Estimated by a model fitted to DFT

With estimated r²SCAN+rVV10, we obtain for the tetragonal ZrO₂(001)/tetragonal XeIF₇(001) interface an ideal work of separation of 0.32 J/m2. With estimated r²SCAN+rVV10, we obtain for the tetragonal TiAlN₂(001) [rock salt (100)]/tetragonal Pd₄S(110) interface an ideal work of separation of 3.19 J/m2. Calculations on the orthorhombic Ru₂Si(100)/orthorhombic MoO₃(100) interface with estimated r²SCAN+rVV10 (remark: this method failed a lab check: work of separation) yield an ideal work of separation of 1.84 J/m2. With estimated r²SCAN+rVV10, we obtain for the B2 TiRe(100)/cubic Nb₃Al₂C(100) interface an ideal work of separation of 6 J/m2. Calculations on the tetragonal ZrAl₃(001)/CsCl-type YbIn(110) interface with estimated r²SCAN+rVV10 yield an ideal work of separation of 2.12 J/m2. Calculations on the hexagonal La(0001)/orthorhombic MoO₃(100) interface with estimated r²SCAN+rVV10 (remark: this method failed a lab check: work of separation) yield an ideal work of separation of 5.14 J/m2. Calculations on the fcc Pd(111)/α-SnWO₄(010) interface with estimated r²SCAN+rVV10 (remark: this method failed a lab check: work of separation) yield an ideal work of separation of 1.4 J/m2. Calculations on the hexagonal Ti(101̄1)/orthorhombic Ni₃B(010) interface with estimated r²SCAN+rVV10 yield an ideal work of separation of 5.71 J/m2. With estimated r²SCAN+rVV10, we obtain for the cubic Co₂MnGa(110)/rhombohedral LaCuO₃(101̄4) interface an ideal work of separation of 3.42 J/m2. With estimated r²SCAN+rVV10, we obtain for the cubic ZrO₂(110)/M'-GdTaO₄(001) interface an ideal work of separation of 1.59 J/m2. Calculations on Pt₃Sn(111) on top of VN(110) (rock salt structure) with estimated r²SCAN+rVV10 (remark: this method has passed no lab check, and failed one on pairs that react) yield an ideal work of separation of 2.8 J/m2. Calculations on F-43m GaAs(110) on Cmcm TlI(111) with estimated r²SCAN+rVV10 yield an ideal work of separation of 0.53 J/m2. With estimated r²SCAN+rVV10, we obtain for Pm-3m Ti3AlC(111) on P63/mmc La(0001) an ideal work of separation of 3.16 J/m2. Calculations on the tetragonal MnGa(001)/A-type Nd₂O₃(011̄1) interface with estimated r²SCAN+rVV10 (remark: this method failed a lab check: work of separation) yield an ideal work of separation of 1.38 J/m2. With estimated r²SCAN+rVV10, we obtain for the fcc Ag(110)/orthorhombic RuSb₂(010) interface (remark: this method failed a lab check: work of separation) an ideal work of separation of 1.57 J/m2. With estimated r²SCAN+rVV10, we obtain for the orthorhombic SrZnO₂(001)/trigonal TiS₂(0001) interface an ideal work of separation of 0.61 J/m2. Calculations on the cubic LaMg(100)/L12 VRh₃(100) interface with estimated r²SCAN+rVV10 yield an ideal work of separation of 3.74 J/m2. Calculations on the scheelite-type CaZnF₄(001)/columbite CaNb₂O₆(010) interface with estimated r²SCAN+rVV10 yield an ideal work of separation of 1.27 J/m2. Calculations on the hexagonal Ti₃Se₄(112̄0)/tetragonal HfSiS(001) interface with estimated r²SCAN+rVV10 yield an ideal work of separation of 0.49 J/m2. Calculations on the cubic TiRu(111)/cubic FeNi₃(111) interface with estimated r²SCAN+rVV10 yield an ideal work of separation of 4.31 J/m2. With estimated r²SCAN+rVV10, we obtain for the hexagonal Cr₂AlC(0001)/cubic Cu₃Au(111) interface an ideal work of separation of 3.86 J/m2. Calculations on the AuCu3-type TmIn₃(111)/hexagonal K₃Bi(101̄0) interface with estimated r²SCAN+rVV10 (remark: this method failed a lab check: work of separation) yield an ideal work of separation of 0.7 J/m2. With estimated r²SCAN+rVV10, we obtain for P4/nmm PbBrF(001) on C2/m Ga4GeO8(20-1) an ideal work of separation of 0.39 J/m2. With estimated r²SCAN+rVV10, we obtain for the orthorhombic BaCeO₃(001)/trigonal CaMg₂N₂(0001) interface an ideal work of separation of 0.98 J/m2. Calculations on P4/mbm Ta3B2(100) on Fm-3m GeTe(110) with estimated r²SCAN+rVV10 (remark: this method failed a lab check: work of separation) yield an ideal work of separation of 2.79 J/m2. Calculations on the cubic LuRh₂(100)/hexagonal Hf(0001) interface with estimated r²SCAN+rVV10 yield an ideal work of separation of 4.58 J/m2. With estimated r²SCAN+rVV10, we obtain for the post-perovskite CaPtO₃(010)/tetragonal CsAgO(110) interface an ideal work of separation of 1.31 J/m2. Calculations on the tetragonal CuAlS₂(110)/orthorhombic Gd₃GaO₆(110) interface with estimated r²SCAN+rVV10 yield an ideal work of separation of 1.44 J/m2. Calculations on Pnma ZrPtGe(101) on Fm-3m Au(100) with estimated r²SCAN+rVV10 yield an ideal work of separation of 2.56 J/m2. Calculations on the orthorhombic YGe(001)/tetragonal Pt₃Ge(112) interface with estimated r²SCAN+rVV10 yield an ideal work of separation of 3.42 J/m2. Calculations on Na(110) on top of Mo-terminated SrMoO₃(001) (cubic perovskite structure) with estimated r²SCAN+rVV10 (remark: this method has passed no lab check, and failed one on pairs that react) yield an ideal work of separation of 0.91 J/m2. Calculations on the cubic TiRu(110)/fcc Pd(100) interface with estimated r²SCAN+rVV10 yield an ideal work of separation of 4.95 J/m2.